Calculated results with some random noise added

| compound | symmetry | case | functional | remark | result |
|---|---|---|---|---|---|
| wurtzite BeO | - | pair made of fluorine on the oxygen site and fluorine on the oxygen site | approximate DFT-HSE06 | - | E_bind for F_O′ + F_O^• → (F_O–F_O)^× (isolated defects minus complex) 1.53 eV |
| HfO2 | Pca21 | vacancy of Hf next to a vacancy of O | approximate DFT-HSE06 | the host may rearrange around v_Hf–v_O(+2); a lower state of v_Hf–v_O(+2) may be missing; v_Hf(0) can rearrange into a lower defect; the host may rearrange around v_Hf(0); v_Hf can rearrange into a lower defect | E_bind for Va_Hf^× + Va_O^•• → (Va_Hf–Va_O)^•• (isolated defects minus complex) 1.61 eV |
| B4 ZnO | - | pair made of lithium on the zinc site and a vacant zinc site | approximate DFT-HSE06 | Li_Zn probably holds its hole too weakly here | E_bind for Li_Zn′ + Va_Zn^× → (Li_Zn–Va_Zn)′ (isolated defects minus complex) 0.5 eV |
| diamond-cubic Ge | Fd-3m, #227 | pair made of a substitutional sulfur atom and a substitutional silicon atom | approximate DFT-HSE06 | - | E_bind for neutral pair from neutral constituents (isolated defects minus complex) -0.15 eV |
| β-Ga2O3 | C2/m, #12 | pair made of chlorine on the oxygen site and lithium on the gallium site | approximate DFT-HSE06 | the host may rearrange around Cl_O–Li_Ga(+2) | (2+/+) double donor level below the conduction band 3.7 eV |
| monoclinic ZrO2 | - | pair made of calcium on the zirconium site and fluorine on the oxygen site | approximate DFT-HSE06 | - | E_bind for n-type limit, EF = Ec (isolated defects minus complex) 0.56 eV |
| alpha-quartz SiO2 | P3221 | C on Si's site next to interstitial H | approximate DFT-HSE06 | - | E_bind for C_Si^× + H_i^• → (C_Si–H_i)^• (isolated defects minus complex) 1.19 eV |
| ordered Hf0.5Zr0.5O2 | Pc, #7 | pair made of carbon on the oxygen site and scandium on the hafnium site, an ordered alloy | approximate DFT-HSE06 | - | E_bind for C_O^••• + Sc_Hf′ → (C_O–Sc_Hf)^•• (isolated defects minus complex) 1.03 eV |
| zinc-blende CdTe | F-43m, #216 | pair made of chlorine on the tellurium site and hydrogen at an interstitial site | approximate DFT-HSE06 | - | E_bind for n-type limit, EF = Ec (isolated defects minus complex) 0.96 eV |
| 4H-SiC | P63mc | Cl on C's site next to vanadium (V, which isn't a vacancy) on Si's site | approximate DFT-HSE06 | - | E_bind for Cl_C^•• + vanadium_Si^× → (Cl_C–vanadium_Si)^•• (isolated defects minus complex) 1.83 eV |
| alpha-Al2O3 | - | aluminum–oxygen divacancy | approximate DFT-HSE06 | the host may rearrange around v_Al–v_O(+2) | (2+/+) double donor level above the valence band 0.31 eV |
| β-Si3N4 | - | pair made of germanium on the silicon site and hydrogen at an interstitial site | approximate DFT-HSE06 | - | (+/-) transition level above the valence band 2.42 eV |
| zinc-blende Si0.5Ge0.5 | - | pair made of a vacant germanium site and hydrogen at an interstitial site, an ordered alloy | approximate DFT-HSE06 | v_Ge–H_i(+1) can rearrange into a lower defect; v_Ge–H_i(0) can rearrange into a lower defect; at or just beyond a band edge in HSE06 | (+/0) donor level above the valence band -0.05 eV |
| zinc-blende InP | F-43m | Be on In's site next to S on P's site | approximate DFT-HSE06 | - | E_bind for neutral pair from neutral constituents (isolated defects minus complex) 1.68 eV |
| La2O3 | P-3m1, #164 | diffusion of the In_La-Va_La complex, hexagonal, 3- charge state | approximate DFT-r2SCAN | - | (0 0 1) in-plane migration barrier 1.79 eV |
| rutile SnO2 | - | pair made of gallium on the tin site and nitrogen on the oxygen site | approximate DFT-HSE06 | Ga_Sn–N_O(+3) has rearranged away from the named sites; N_O(+4) may not be converged; the host may rearrange around N_O(+4) | E_bind for Ga_Sn′ + N_O^•••• → (Ga_Sn–N_O)^••• (isolated defects minus complex) 3.9 eV |
| c-BN | - | pair made of magnesium on the boron site and a vacant nitrogen site | approximate DFT-HSE06 | - | (+/0) donor level above the valence band 1.61 eV |
| WSe2 | P63/mmc | Mo migration by the interstitial mechanism, bulk 2H, charge +1, unpaired electrons: 5 | approximate DFT-HSE06 | - | (0 0 1) in-plane migration barrier 0.96 eV |
| InGaZnO4 | P2/m | Mg on Zn's site next to Si on Ga's site, an ordered alloy | approximate DFT-HSE06 | - | E_bind for EF = Ev + Eg/2 (isolated defects minus complex) 0.15 eV |
| c-BAs | - | pair made of a vacant arsenic site and hydrogen at an interstitial site | approximate DFT-HSE06 | v_As–H_i(0) can rearrange into a lower defect; v_As–H_i can rearrange into a lower defect; v_As(0) can rearrange into a lower defect | E_bind for Va_As^× + H_i^× → (Va_As–H_i)^× (isolated defects minus complex) 3.76 eV |
| cubic GaAs | - | pair made of boron on the gallium site and a vacant gallium site | approximate DFT-HSE06 | B_Ga–v_Ga can rearrange into a lower defect; v_Ga can rearrange into a lower defect | E_bind for B_Ga^× + Va_Ga^× → (B_Ga–Va_Ga)^× (isolated defects minus complex) 0.17 eV |
| YF3 | Pnma | Cr migration by the interstitial mechanism, orthorhombic, charge +3, unpaired electrons: 3 | approximate DFT-r2SCAN | The lowest form's or the saddle's largest moves, in the smaller cell and then in HSE06, add up to over 0.8 Å, so HSE06's value is less sure | barrier to migration in the [0 1 0] direction 2.58 eV |
| TaN | P-6m2, #187 | diffusion of the Cu_Ta-Va_Ta complex, WC-type | approximate DFT-r2SCAN | 2 of the search's elastic bands or relaxations gave no result, which could hide a lower path | (0 0 1) in-plane migration barrier 2.53 eV |
| 2H-WS2 | - | pair made of chlorine on the sulfur site and nitrogen on the sulfur site | approximate DFT-HSE06 | - | E_bind for Cl_S^• + N_S′ → (Cl_S–N_S)^× (isolated defects minus complex) 0.99 eV |
| Ta | Im-3m, #229 | diffusion of the In_Ta-Va_Ta complex, bcc | approximate DFT-r2SCAN | - | migration barrier for 3D percolation 0.95 eV |
| bixbyite In2O3 | Ia-3 | Ga on In's site next to W on In's site | approximate DFT-HSE06 | - | E_bind for Fermi level at the host's own trapped hole's level (isolated defects minus complex) 0.48 eV |
| diamond cubic Si | Fd-3m, #227 | pair made of a substitutional gallium atom and chromium at an interstitial site | approximate DFT-HSE06 | - | E_bind for Ga_Si′ + Cr_i^• + h⁺ → (Ga_Si–Cr_i)^• (isolated defects minus complex) 0.28 eV |
| cubic diamond (C) | - | pair made of a lattice vacancy and hydrogen at an interstitial site | approximate DFT-HSE06 | - | (+/0) donor level above the valence band 0.84 eV |
| MgO | Fm-3m, #225 | diffusion of the Al_Mg-Va_Mg complex, rock-salt, 1- charge state | approximate DFT-r2SCAN | - | migration barrier for 3D percolation 2.35 eV |
| Cu2O | Pn-3m, #224 | pair made of magnesium on the copper site and nitrogen on the oxygen site | approximate DFT-HSE06 | Mg_Cu–N_O(+1) has rearranged away from the named sites; Mg_Cu–N_O(0) has rearranged away from the named sites | (+/0) donor level above the valence band -0.3 eV |
| Sc2O3 | Ia-3 | Ru migration by the interstitial mechanism, bixbyite, charge +2 | approximate DFT-r2SCAN | At the highest saddle the closed shell isn't the lowest electronic state; If the spin changes on the way, to 2 unpaired electrons, the barrier in r2SCAN could be as low as 3.01 eV; If the spin changes on the way, to 2 unpaired electrons, the barrier in HSE06 could be as low as 3.08 eV | migration barrier for 3D percolation 3.54 eV |
| Co | P63/mmc | Si migration by the vacancy mechanism, hcp, on Co's site, paired with a vacancy of Co | approximate DFT-r2SCAN | - | (0 0 1) in-plane migration barrier 0.97 eV |